Estimates for ideal, clean interfaces

R-3c ScBO₃(10-14)/P4mm BaTiO₃(210) interface; estimated r²SCAN+rVV10; work of separation: 1.12 J m⁻²
P6₃/mmc InGaO₃(11-20)/R-3m CuFeO₂(01-12) interface; estimated r²SCAN+rVV10; work of separation: 1.23 J m⁻²
Nb(110) on MgGa2O4(001) (spinel structure); estimated r²SCAN+rVV10 (remark: this method failed a lab check: a work of adhesion's change between two substrates); work of separation: 1.61 J m⁻²
Pnma GdGaO₃(001)/C2/c SnNb₂O₆(100) interface; estimated r²SCAN+rVV10; work of separation: 0.53 J m⁻²
Fm-3m ZrO₂(111)/R3m InSe(0001) interface; estimated r²SCAN+rVV10; work of separation: 0.26 J m⁻²
P6/mmm AlB2(0001) on Fm-3m Ag(111); estimated r²SCAN+rVV10; work of separation: 2.3 J m⁻²
I4/mcm Ta₂Si(211)/P6₄22 TaSi₂(10-10) interface; estimated r²SCAN+rVV10; work of separation: 3.96 J m⁻²
R-3m PtCoO₂(0001)/P6₂22 NbGe₂(10-11) interface; estimated r²SCAN+rVV10; work of separation: 4.95 J m⁻²
P6/mmm AlB2(0001) on P-3m1 Li2CeP2(0001); estimated r²SCAN+rVV10 (remark: this method failed a lab check: work of separation); work of separation: 0.57 J m⁻²
Fm-3m KI(100)/P6₃mc AlN(10-10) interface; estimated r²SCAN+rVV10; work of separation: 0.77 J m⁻²
P-3m1 Sc₂C(0001)/R-3m CdCl₂(0001) interface; estimated r²SCAN+rVV10 (remark: this method failed a lab check: work of separation); work of separation: 2.42 J m⁻²
Li(110) on Mo-ended MoB2(0001) (rhombohedral MoB2 structure); estimated r²SCAN+rVV10 (remark: this method has passed no lab check, and failed one on pairs that react); work of separation: 2.08 J m⁻²
Imma BaAg2(011) on R-3m KBiS2(10-14); estimated r²SCAN+rVV10 (remark: this method failed a lab check: work of separation); work of separation: 0.8 J m⁻²
I41/amd WB(001) on Fm-3m Co2MnSn(111); estimated r²SCAN+rVV10; work of separation: 4.68 J m⁻²
Cc Cu₂GeS₃(010)/P2₁/c Ba₂TiO₄(10-1) interface; estimated r²SCAN+rVV10; work of separation: 1.24 J m⁻²
Fm-3m HfN(100) on P4/mmm MnPt(001); estimated r²SCAN+rVV10; work of separation: 2.75 J m⁻²